Surrogate-model predictions

I4/mmm Sr$_{4}$As$_{2}$O(001) covered by I4/mmm Pt$_{2}$Si(100) was studied in ML-r2SCAN+rVV10 (remark: this method failed a lab check: work of separation), where its work of separation equals 1.46 J/m². Within ML-r2SCAN+rVV10, an Y(0001) coating on SrHfO$_{3}$(001) (remark: this method failed a lab check: a work of adhesion's change between two substrates) is found to have a work of separation of 1.78 J/m².